Estimates for ideal, clean interfaces

According to estimated r2SCAN+rVV10, the strontium(111)–molybdenum dioxide (010) interface (remark: this method has passed no lab check, and failed one on pairs that react) has a W_sep of 2.48 J/m^2.
According to estimated r2SCAN+rVV10, arsenic(0001)/bismuth oxysulfide (011) (remark: this method failed a lab check: work of separation) has a W_sep of 0.35 J/m^2.
At the estimated r2SCAN+rVV10 level, the tungsten(110)–B-terminated vanadium diboride (0001) interface (remark: this method has passed no lab check, and failed one on pairs that react) shows a W_sep of 5.56 J/m^2.
According to estimated r2SCAN+rVV10, dimolybdenum boride (001)/strontium titanate (100) (remark: this method failed a lab check: work of separation) has a W_sep of 3.3 J/m^2.
At the estimated r2SCAN+rVV10 level, Ti₃AlN(111)/magnesium niobate (100) (remark: this method failed a lab check: work of separation) shows a W_sep of 1.62 J/m^2.
According to estimated r2SCAN+rVV10, YZn(100)/ScPt(110) has a W_sep of 2.45 J/m^2.
At the estimated r2SCAN+rVV10 level, TiTc(100)/KPrS₂(101̄4) (remark: this method failed a lab check: work of separation) shows a W_sep of 1.67 J/m^2.
According to estimated r2SCAN+rVV10, zirconium silicon selenide (001)/Ti₃InN(100) has a W_sep of 1.65 J/m^2.
At the estimated r2SCAN+rVV10 level, zirconium monogermanide (110)/niobium monoboride (010) shows a W_sep of 3.5 J/m^2.
At the estimated r2SCAN+rVV10 level, TiAl(101) on Si3N4(0001) (α-silicon nitride structure) (remark: this method failed its lab check) shows a W_sep of 2.88 J/m^2.
At the estimated r2SCAN+rVV10 level, P63/mmc CuS(0001) on Pm-3n Nb3Ge(111) shows a W_sep of 4.1 J/m^2.
At the estimated r2SCAN+rVV10 level, Fm-3m Ag(110) on Pmmn Cu3Al(021) shows a W_sep of 2.62 J/m^2.
At the estimated r2SCAN+rVV10 level, Pb₂OClF(010)/barium sulfide (100) shows a W_sep of 0.24 J/m^2.
At the estimated r2SCAN+rVV10 level, hexagonal gallium nitride (112̄0)/La₄Ti₃O₁₂(101̄4) shows a W_sep of 1.7 J/m^2.
According to estimated r2SCAN+rVV10, Pd₃Sn(111)/hexagonal cobalt(0001) has a W_sep of 3.17 J/m^2.
According to estimated r2SCAN+rVV10, Im-3m Mo(110) on Imma BaAg2(011) has a W_sep of 1.87 J/m^2.